Learned estimates of DFT results (not calculations).

We ran ML-r²SCAN on Lu3Al5In2Co (P63/mmc) and found that its average linear thermal expansion coefficient at 300 K is 12.1 ppm/K.
When triclinic ScH3I2NCl (P-1) is calculated with ML-r2SCAN and r2SCAN+rVV10, the static dielectric constant is 6.6.
We ran ML-r²SCAN on crystalline Ir3Zr on amorphous HfO2 (remark: a learned potential made the glass; this method failed a lab check) and found that its metal gate effective work function is 4.40 eV.
When crystalline Hf3Al on amorphous ZrO2 with 4.5 O/nm² between them is calculated with ML-r²SCAN (remark: a learned potential made the glass; this method failed a lab check), the metal gate effective work function is 3.55 eV.